# Approximate values from a learned model for materials that may not exist

In0.125Ga0.875As0.1875Sb0.8125–In0.4375Al0.375Ga0.1875Sb heterointerface, coherently strained to (001)-oriented Ga0.25Al0.75Sb by ML-HSE06 + spin-orbit coupling => estimated bandgap of In0.4375Al0.375Ga0.1875Sb 0.84 eV
In0.1875Al0.6875Ga0.125N–HgO heterointerface, coherently strained to (10−10)-oriented GaN by ML-HSE06 + spin-orbit coupling => estimated bandgap of HgO 1.24 eV
In0.8125Ga0.1875As0.9375Sb0.0625/InAs0.75Sb0.25 on Al0.75Ga0.25Sb(001) by ML-HSE06 + spin-orbit coupling => estimated bandgap of InAs0.75Sb0.25 0.083 eV
Al0.375In0.625Sb–In0.4375Al0.375Ga0.1875Sb heterointerface, coherently strained to (001)-oriented In0.625Al0.375Sb by ML-HSE06 + spin-orbit coupling => estimated bandgap of In0.4375Al0.375Ga0.1875Sb 0.65 eV
In0.3125Ga0.6875As0.5625P0.4375/AlAs0.3125P0.6875 on Al0.8125Ga0.1875P(001) by ML-HSE06 + spin-orbit coupling => estimated bandgap of AlAs0.3125P0.6875 1.99 eV
Al0.5Ga0.5As0.0625Sb0.9375–Ga0.8125Al0.1875Sb heterointerface, coherently strained to (001)-oriented InAs by ML-HSE06 + spin-orbit coupling => estimated bandgap of Al0.1875Ga0.8125Sb 0.81 eV
In0.125Al0.6875Ga0.1875N–Ga0.625In0.375N heterointerface, coherently strained to (0001)-oriented Al0.1875Ga0.8125N by ML-HSE06 + spin-orbit coupling => estimated bandgap of In0.375Ga0.625N 1.76 eV
Al0.5Ga0.5As0.8125P0.1875–Al0.0625In0.9375As heterointerface, coherently strained to (001)-oriented GaSb by ML-HSE06 + spin-orbit coupling => estimated bandgap of In0.9375Al0.0625As 0.371 eV
In0.6875Ga0.3125As0.1875P0.8125/In0.3125Al0.6875As0.375P0.625 on Al0.9375Ga0.0625As(001) by ML-HSE06 + spin-orbit coupling => estimated bandgap of In0.3125Al0.6875As0.375P0.625 2.04 eV
InSb0.125As0.875–Al0.875Ga0.125As0.4375Sb0.5625 heterointerface, coherently strained to (001)-oriented GaSb by ML-HSE06 + spin-orbit coupling => estimated bandgap of Al0.875Ga0.125As0.4375Sb0.5625 1.28 eV
In0.3125Ga0.6875P0.875Sb0.125–InP0.875As0.125 heterointerface, coherently strained to (001)-oriented InP by ML-HSE06 + spin-orbit coupling => estimated bandgap of InAs0.125P0.875 1.23 eV
In0.625Ga0.375As0.5P0.5–In0.5625Al0.1875Ga0.25As heterointerface, coherently strained to (001)-oriented GaAs by ML-HSE06 + spin-orbit coupling => estimated bandgap of In0.5625Al0.1875Ga0.25As 0.97 eV
In0.25Ga0.75As0.75Sb0.25–Al0.9375In0.0625As heterointerface, coherently strained to (110)-oriented Ge by ML-HSE06 + spin-orbit coupling => estimated bandgap of In0.0625Al0.9375As 1.87 eV
In0.8125Ga0.1875As/GaAs0.375Sb0.625 on GaAs(001) by ML-HSE06 + spin-orbit coupling => estimated bandgap of GaAs0.375Sb0.625 0.70 eV
Cd0.3125Zn0.6875Se–Zn0.8125Cd0.1875S0.25Se0.75 heterointerface, coherently strained to (001)-oriented Zn0.5625Cd0.4375Se0.75Te0.25 by ML-HSE06 + spin-orbit coupling => estimated bandgap of Zn0.8125Cd0.1875S0.25Se0.75 1.82 eV
GaP0.3125As0.6875–Al0.75In0.25As heterointerface, coherently strained to (001)-oriented InP by ML-HSE06 + spin-orbit coupling => estimated bandgap of In0.25Al0.75As 1.77 eV
In0.1875Al0.8125As/GaAs0.5Sb0.5 on InP(001) by ML-HSE06 + spin-orbit coupling => estimated bandgap of GaAs0.5Sb0.5 0.73 eV
Zn0.9375Mg0.0625S0.6875Te0.3125–Al0.0625Ga0.9375P0.6875Sb0.3125 heterointerface, coherently strained to (001)-oriented Ge by ML-HSE06 + spin-orbit coupling => estimated bandgap of Al0.0625Ga0.9375P0.6875Sb0.3125 1.44 eV
AlSb–AlSb0.875As0.125 heterointerface, coherently strained to (001)-oriented GaSb by ML-HSE06 + spin-orbit coupling => estimated bandgap of AlAs0.125Sb0.875 1.49 eV
Ga0.125In0.875As–In0.25Al0.75As0.375Sb0.625 heterointerface, coherently strained to (001)-oriented InP by ML-HSE06 + spin-orbit coupling => estimated bandgap of In0.25Al0.75As0.375Sb0.625 1.26 eV
Ga0.5In0.5Sb–GaSb0.6875As0.3125 heterointerface, coherently strained to (001)-oriented GaSb by ML-HSE06 + spin-orbit coupling => estimated bandgap of GaAs0.3125Sb0.6875 0.325 eV
In0.5625Al0.0625Ga0.375As–In0.1875Al0.8125As0.8125P0.1875 heterointerface, coherently strained to (001)-oriented In0.125Al0.875As by ML-HSE06 + spin-orbit coupling => estimated bandgap of In0.1875Al0.8125As0.8125P0.1875 1.96 eV
Al0.75Ga0.25As0.0625Sb0.9375–In0.75Al0.125Ga0.125As heterointerface, coherently strained to (001)-oriented GaSb by ML-HSE06 + spin-orbit coupling => estimated bandgap of In0.75Al0.125Ga0.125As 0.401 eV
In0.0625Al0.0625Ga0.875Sb/InAs0.0625P0.9375 on InP(001) by ML-HSE06 + spin-orbit coupling => estimated bandgap of InAs0.0625P0.9375 1.29 eV